Surrogate-model predictions for real and hypothetical materials (not first-principles results).

ML-r²SCAN run on Ag2C3S3 (space group P-1, #2), at T = 300 K finished: C_v-weighted anharmonic phonon linewidth as % of frequency = 7.85
ML-r2SCAN+U run on CrPtCuO4 (space group P4122, #91), at T = 300 K finished: C_v-weighted anharmonic phonon linewidth as % of frequency = 1.95
ML-r2SCAN+U run on Fe2HgO5 (space group Cmcm, #63), at T = 300 K finished: C_v-weighted anharmonic phonon linewidth as % of frequency = 3.58
ML-r2SCAN+U run on Fe3Bi2Te3W3O22 (space group P21, #4), at T = 300 K finished: C_v-weighted anharmonic phonon linewidth as % of frequency = 3.48
ML-r²SCAN run on In2BaO4 (space group Cmcm, #63), at T = 300 K finished: C_v-weighted anharmonic phonon linewidth as % of frequency = 2.97
ML-r2SCAN+rVV10 run on Sb2O2S (space group R-3m, #166), at T = 300 K finished: C_v-weighted anharmonic phonon linewidth as % of frequency = 5.97
ML-r2SCAN+U run on VCaAsO6 (space group Cc, #9), at T = 300 K finished: C_v-weighted anharmonic phonon linewidth as % of frequency = 2.15
ML-r²SCAN run on BeS2 (space group Pa-3, #205), at T = 300 K finished: C_v-weighted anharmonic phonon linewidth as % of frequency = 0.72
ML-r²SCAN run on Ba2Te2O5I2 (space group P-4, #81), at T = 300 K finished: C_v-weighted anharmonic phonon linewidth as % of frequency = 4.67
ML-r2SCAN+U run on NbTlCa2O6 (space group P21/c, #14), at T = 300 K finished: C_v-weighted anharmonic phonon linewidth as % of frequency = 4.21
ML-r2SCAN+U run on Na4Sc3CrO8 (space group R-3m), at 300 K finished: C_v-weighted anharmonic phonon linewidth as % of frequency = 1.42
ML-r2SCAN+rVV10 run on TiIn3Ho3S8 (space group C2/m, #12), at T = 300 K finished: C_v-weighted anharmonic phonon linewidth as % of frequency = 6.57
ML-r²SCAN run on TiSc2Rb2S6 (space group P-31m, #162), at T = 300 K finished: C_v-weighted anharmonic phonon linewidth as % of frequency = 3.63
ML-r2SCAN+U run on Sc3NiO6 (space group Ibca, #73), at T = 300 K finished: C_v-weighted anharmonic phonon linewidth as % of frequency = 1.63
ML-r²SCAN run on SnYCuO4 (space group Imma, #74), at T = 300 K finished: C_v-weighted anharmonic phonon linewidth as % of frequency = 4.07
ML-r2SCAN+rVV10 run on Al4CdSb4Te (space group R3m, #160), at T = 300 K finished: C_v-weighted anharmonic phonon linewidth as % of frequency = 0.68